# Learned estimates of DFT results for known or invented materials (not first-principles results)

Au(110)/Cu3TaTe4(110) stack by ML-r²SCAN+rVV10 with HSE06 band edges (remark: this method failed a lab check) → electron barrier 0.86 eV
IrSi(010)/CaCN2(01-12) stack by ML-r²SCAN+rVV10 with HSE06 band edges (remark: this method failed a lab check) → electron barrier 2.26 eV
P4/mmm SrNb4O6(001) on F-43m BeS(110) by ML-r²SCAN+rVV10 with HSE06 band edges (remark: this method failed a lab check) → electron barrier 0.68 eV
TiN(100)/ZnSe(110) stack by ML-r²SCAN+rVV10 with HSE06 band edges (remark: this method failed a lab check) → electron barrier 0.47 eV
TaP(103)/CaZnF4(001) stack by ML-r²SCAN+rVV10 with HSE06 band edges (remark: this method failed a lab check) → electron barrier 1.97 eV
R-3m Ti8C5(0001) on I-42m Cu2HgGeS4(001) by ML-r²SCAN+rVV10 with HSE06 band edges (remark: this method failed a lab check) → electron barrier 0.46 eV
hexagonal NbN(10-10)/GeS(100) stack by ML-r²SCAN+rVV10 with HSE06 band edges (remark: this method failed a lab check) → electron barrier 1.56 eV
Fm-3m NdS(100) on Fm-3m HfO2(111) by ML-r²SCAN+rVV10 with HSE06 band edges (remark: this method failed a lab check; 4f levels left out) → electron barrier 0.50 eV
Pb(111)/cubic ZnS(111)A stack, fit 2 by ML-r²SCAN+rVV10 with HSE06 band edges (remark: this method failed a lab check) → electron barrier 1.68 eV
YZn(110)/TlBiS2(0001) stack by ML-r²SCAN+rVV10 with HSE06 band edges (remark: this method failed a lab check) → electron barrier -0.49 eV
CuS(0001)/Ba2In2O5(100) stack by ML-r²SCAN+rVV10 with HSE06 band edges (remark: this method failed a lab check) → electron barrier 0.92 eV
TaS2(0001)/InGaZnO4(11-20) stack by ML-r²SCAN+rVV10 with HSE06 band edges (remark: this method failed a lab check) → electron barrier 2.04 eV
Cmmm BiTi8O7(010) on P63/mmc LiO(11-20), fit 2 by ML-r²SCAN+rVV10 with HSE06 band edges (remark: this method failed a lab check) → electron barrier 1.59 eV
LaMg(100)/PbF2(110) stack by ML-r²SCAN+rVV10 with HSE06 band edges (remark: this method failed a lab check) → electron barrier 1.49 eV
ErSb(100)/Bi2O2Se(112) stack by ML-r²SCAN+rVV10 with HSE06 band edges (remark: this method failed a lab check; 4f levels left out) → electron barrier -0.55 eV
Sn(110)/BaTiF6(10-10) stack by ML-r²SCAN+rVV10 with HSE06 band edges (remark: this method failed a lab check) → electron barrier 0.66 eV
RuO2(100)/SrO(100) stack by ML-r²SCAN+rVV10 with HSE06 band edges (remark: this method failed a lab check) → electron barrier 4.07 eV
Pm-3m RuAl(110) on P-4m2 Ga2AsP(100) [zincblende (110)] by ML-r²SCAN+rVV10 with HSE06 band edges (remark: this method failed a lab check) → electron barrier 0.86 eV
Nb2Se(001)/PdS2(001) stack by ML-r²SCAN+rVV10 with HSE06 band edges (remark: this method failed a lab check) → electron barrier 0.26 eV
RuO2(110)/BaZrO3(100) stack by ML-r²SCAN+rVV10 with HSE06 band edges (remark: this method failed a lab check) → electron barrier 2.85 eV
Mg(10-10)/Ca3SiO(001) stack by ML-r²SCAN+rVV10 with HSE06 band edges (remark: this method failed a lab check) → electron barrier 0.64 eV
AuSn4(001)/Li3Sb(100) stack, fit 3 by ML-r²SCAN+rVV10 with HSE06 band edges (remark: this method failed a lab check) → electron barrier 1.03 eV
P42/mnm IrO2(100) on Pbcn Rh2O3(100) by ML-r²SCAN+rVV10 with HSE06 band edges (remark: this method failed a lab check) → electron barrier 1.19 eV
FePt(100)/ZrSe3(001) stack by ML-r²SCAN+rVV10 with HSE06 band edges (remark: this method failed a lab check) → electron barrier 0.12 eV
Ir3Ge7(110)/NaBr(100) stack by ML-r²SCAN+rVV10 with HSE06 band edges (remark: this method failed a lab check) → electron barrier 2.22 eV
TaN(10-10) [P-6m2]/CaPtO3(010) stack by ML-r²SCAN+rVV10 with HSE06 band edges (remark: this method failed a lab check) → electron barrier 1.50 eV
CuAl2(101)/HfS3(001) stack by ML-r²SCAN+rVV10 with HSE06 band edges (remark: this method failed a lab check) → electron barrier 0.21 eV
C2 Ni5Ge3(001) on P63mc ZnO(0001)B, fit 2 by ML-r²SCAN+rVV10 with HSE06 band edges (remark: this method failed a lab check) → electron barrier 0.16 eV
TiN(100)/SrMg2As2(0001) stack by ML-r²SCAN+rVV10 with HSE06 band edges (remark: this method failed a lab check) → electron barrier 0.62 eV
LaRh2(100)/AlN(10-10) stack by ML-r²SCAN+rVV10 with HSE06 band edges (remark: this method failed a lab check) → electron barrier 3.06 eV
Im-3m W(110) on Pnma BaSi2O5(100) by ML-r²SCAN+rVV10 with HSE06 band edges (remark: this method failed a lab check) → electron barrier 2.90 eV
ZrB12(110)/SrIn2P2(0001) stack by ML-r²SCAN+rVV10 with HSE06 band edges (remark: this method failed a lab check) → electron barrier 0.93 eV